Surrogate-model predictions

{"formula": "orthorhombic Ti₆Ge₅(011)/cubic ScPt(110) stack", "xc": "ML-estimated r2SCAN+rVV10", "work of separation [J/m²]": 2.36}
{"formula": "P63mc CdBr2(0001) on F-43m GaP(111)B", "xc": "ML-estimated r2SCAN+rVV10", "work of separation [J/m²]": 0.27}
{"formula": "P6/mmm FeSn(20-21) on P63/mmc Os(10-11)", "xc": "ML-estimated r2SCAN+rVV10", "work of separation [J/m²]": 4.21}
{"formula": "L12 ScRh₃(111)/hexagonal YB₂(112̄0) stack", "xc": "ML-estimated r2SCAN+rVV10", "work of separation [J/m²]": 3.65}
{"formula": "hexagonal La₁₀Si₈O₃(101̄0)/hcp Os(0001) stack", "xc": "ML-estimated r2SCAN+rVV10", "work of separation [J/m²]": 3.49}
{"formula": "tetragonal BAsO₄(100)/tetragonal Rb₂CaH₄(001) stack", "xc": "ML-estimated r2SCAN+rVV10", "work of separation [J/m²]": 0.34}
{"formula": "cubic ScAl₃(100)/cubic TiW(100) [bcc (100)] stack", "xc": "ML-estimated r2SCAN+rVV10", "work of separation [J/m²]": 3.2}
{"formula": "HfSi₂(101) (C49 type)/Sc(0001) interface", "xc": "ML-estimated r2SCAN+rVV10", "remark": "this method has passed no lab check, and failed one on pairs that react", "work of separation [J/m²]": 3.18}
{"formula": "Fm-3m CoSi2(110) on R-3c LaAlO3(10-14)", "xc": "ML-estimated r2SCAN+rVV10", "remark": "this method failed a lab check: work of separation", "work of separation [J/m²]": 1.71}
{"formula": "P63/mmc Os(10-10) on I4/mcm TiSb2(101)", "xc": "ML-estimated r2SCAN+rVV10", "work of separation [J/m²]": 3.48}
{"formula": "Mg(0001) on Zr-ended Zr2SnC(0001) (211 MAX structure)", "xc": "ML-estimated r2SCAN+rVV10", "remark": "this method has passed no lab check, and failed one on pairs that react", "work of separation [J/m²]": 2.4}
{"formula": "spinel ZnCr₂O₄(100)/perovskite KTaO₃(100) stack", "xc": "ML-estimated r2SCAN+rVV10", "work of separation [J/m²]": 1.56}
{"formula": "rhombohedral Sb(0001)/trigonal Co₂AlSi₂(011̄1) stack", "xc": "ML-estimated r2SCAN+rVV10", "work of separation [J/m²]": 1.03}
{"formula": "tetragonal YSi₂(001)/α-Mg₃Sb₂(0001) stack", "xc": "ML-estimated r2SCAN+rVV10", "remark": "this method failed a lab check: work of separation", "work of separation [J/m²]": 0.99}
{"formula": "Pnma BaI2(100) on Pbca HfO2(010)", "xc": "ML-estimated r2SCAN+rVV10", "work of separation [J/m²]": 1}
{"formula": "face-centered cubic Ni(110)/hexagonal Hf₅Si₃(101̄0) stack", "xc": "ML-estimated r2SCAN+rVV10", "work of separation [J/m²]": 4.3}
{"formula": "BeAl₂O₄(100) (olivine type)/Fe(110) interface", "xc": "ML-estimated r2SCAN+rVV10", "remark": "this method failed a lab check: a work of adhesion's change between two substrates", "work of separation [J/m²]": 1.76}
{"formula": "orthorhombic YGe₃(021)/zinc-blende BeTe(110) stack", "xc": "ML-estimated r2SCAN+rVV10", "remark": "this method failed a lab check: work of separation", "work of separation [J/m²]": 0.84}
{"formula": "cubic FeNi₃(110)/β-W(110) stack", "xc": "ML-estimated r2SCAN+rVV10", "work of separation [J/m²]": 5.04}
{"formula": "B2 ErMg(100)/monoclinic MgGeO₃(110) stack", "xc": "ML-estimated r2SCAN+rVV10", "remark": "this method failed a lab check: work of separation", "work of separation [J/m²]": 2.23}
{"formula": "cubic TmMg(100)/orthorhombic La₂TiO₅(001) stack", "xc": "ML-estimated r2SCAN+rVV10", "remark": "this method failed a lab check: work of separation", "work of separation [J/m²]": 2.45}
{"formula": "bcc V(110)/tetragonal CuMnAs(100) stack", "xc": "ML-estimated r2SCAN+rVV10", "work of separation [J/m²]": 3.81}
{"formula": "L12 HfIr₃(110)/cubic V₃Sb(110) stack", "xc": "ML-estimated r2SCAN+rVV10", "work of separation [J/m²]": 7.05}
{"formula": "cubic HfC(100)/spinel MgSc₂S₄(100) stack", "xc": "ML-estimated r2SCAN+rVV10", "remark": "this method failed a lab check: work of separation", "work of separation [J/m²]": 0.85}